Calculated results with some random noise added

| Crystal | Symmetry | System | Method | Remark | Result |
|---|---|---|---|---|---|
| monoclinic ZrO2 | - | substitutional magnesium on the zirconium sublattice paired with titanium replacing a zirconium atom | approximate HSE06 | the host may rearrange around Mg_Zr–Ti_Zr(+1) | (+1/0) level measured from the valence band maximum 0.75 eV |
| quartz-type GeO2 | - | Al at a site normally held by Ge with a vacancy on the O sublattice as its nearest neighbour | approximate HSE06 | - | ε(0/-1) above the valence band maximum 3.45 eV |
| α-quartz SiO2 | - | complex of an Al_Si substitution and Ga replacing a Si atom | approximate HSE06 | - | thermodynamic 0/-1 level above the valence band 1.06 eV |
| InGaZnO4 | P2/m | N_O-H_i complex, an ordered alloy | approximate HSE06 | N_O–H_i(+5) may not be converged | transition level above valence band (+5/0) 0.09 eV |
| α-Al2O3 | - | C on Al's site next to Ga on Al's site | approximate HSE06 | C_Al–Ga_Al(-1) has rearranged away from the named sites; C_Al–Ga_Al(-4) has rearranged away from the named sites; the host may rearrange around C_Al–Ga_Al(-4); C_Al–Ga_Al(-4) may not be converged | -1/-4 thermodynamic level (from VBM) 6.29 eV |
| wurtzite AlN | P63mc | complex of a germanium atom occupying an aluminum site and zirconium at an aluminum site | approximate HSE06 | - | 0/-1 level relative to the VBM 4.7 eV |
| cubic Sc2O3 | - | complex of a nitrogen atom occupying an oxygen site and the scandium vacancy | approximate HSE06 | - | energy of the +2/+1 transition above the valence band top 2.16 eV |
| A-type La2O3 | - | Hf substituting for La next to substitutional Sr on the La sublattice | approximate HSE06 | - | transition level above valence band (+1/0) 0.36 eV |
| diamond | - | As_C-P_C complex | approximate HSE06 | As_C–P_C(-1) has rearranged away from the named sites; the host may rearrange around As_C–P_C(-1); As_C–P_C(-2) has rearranged away from the named sites; the host may rearrange around As_C–P_C(-2) | transition level above valence band (-1/-2) 5.02 eV |
| bixbyite In2O3 | - | C on O's site next to a vacancy of O | approximate HSE06 | C_O–v_O(+8) may not be converged; C_O–v_O(+6) may not be converged; the host may rearrange around C_O–v_O(+8) | (+8/+6) level measured from the valence band maximum 1.18 eV |
| C-type Y2O3 | - | Hf_Y-Hf_Y pair | approximate HSE06 | - | transition level above valence band (+2/+1) 4.44 eV |
| 2H-MoS2 | P63/mmc | F at a S site paired with interstitial H | approximate HSE06 | - | transition level above valence band (0/-1) 0.67 eV |